Rough figures, taken from calculations and perturbed at random

At the approximate HSE06 level, an empty O lattice site adjacent to the V_O defect in monoclinic HfO2 shows a (0/-1) level measured from the valence band maximum of 4.98 eV.